Formula & Space group & Functional & ρλ [×10⁻¹⁶ Ω m²] \\
\hline
Ca$_{3}$LiMg$_{3}$Sn$_{2}$ & P$\bar{6}$2m, no. 189 & ML-r²SCAN & 31.7 \\
KPdSn$_{3}$ & I4mm, no. 107 & ML-r²SCAN & 21.1 \\